About these data: all values are estimated by a machine-learned model of the named method and are neither calculated nor measured. Some random noise has been added.

Estimated capture energy (drop in energy on adding one neutral interstitial to the neutral cluster) for interstitial Fe trapped by the Te2V cluster in Si (Fd-3m) (ML-HSE06): 2.4 eV.
In the ML-HSE06 description of Mg substituting for Si immediately neighbouring an interstitial N atom in silicon (remark: all defects neutral), the pair binding energy is about 2.1 eV.
For a single Sn atom replacing Ge and a single Al interstitial on neighbouring sites in Ge (Fd-3m), ML-HSE06 gives the pairing energy (isolated neutral defects minus neutral pair, positive if bound) as 0.2 eV.
Our ML-HSE06 estimate of the incremental binding energy (separate cluster and interstitial minus the combined complex, all neutral) for Zn at an interstitial site held at the vacancy-dopant cluster ZnV in Si (Fd-3m) is 4.2 eV.
Q: What is the ML-HSE06 binding energy (drop in energy from two distant neutral defects to one neutral pair) for a defect pair in SiGe (F-43m) with Na occupying one Si site next to Nb at a site normally held by Ge? A: about 2.5 eV.
ML-HSE06 predicts the interstitial trapping energy for a complex of one vacancy and four P on adjoining lattice sites in silicon with Hf at an interstitial site attached (remark: all defects neutral) to be 2.6 eV.
For the neutral-interstitial binding energy of an interstitial Cl atom bound to a dopant-vacancy complex of composition Mg2V in germanium, ML-HSE06 yields 3.6 eV.
For a complex of one vacancy and three P and one Mg on adjoining lattice sites in silicon, the total neutral-cluster binding energy expected from ML-HSE06 is about 7.8 eV.
The predicted total vacancy-dopant binding energy for a vacancy decorated with one Bi and one Te on adjacent substitutional sites in Si (remark: all defects neutral), using ML-HSE06, is 5.0 eV.
